Surrogate-model predictions

With ML-predicted HSE06, we obtain for an aluminum–fluorine defect pair (Al_i–F_O) in α-aluminum(III) oxide (R-3c, #167) a complex binding energy (energy cost of separating the pair) for F_O^{1+} + Al_i^{1+} → (F_O–Al_i)^{2+} of 0.58 eV.

With ML-estimated HSE06, we obtain for a potassium–fluorine defect pair (K_i–F_C) in 4H-carborundum a complex binding energy (energy cost of separating the pair) for neutral defects of 2.04 eV.

Calculations on a carbon–arsenic defect pair (C_i–As_Hf) in monoclinic hafnium(IV) oxide (P2_1/c, #14) with estimated HSE06 (remark: shallow levels aren't counted) yield a (1+/0) defect level above the top of the valence band of 3.2 eV.

Calculations on Mo migration by the interstitial mechanism in ZrO2 (P21/c) (monoclinic, charge +1) with surrogate HSE06 yield a migration barrier of 2.69 eV.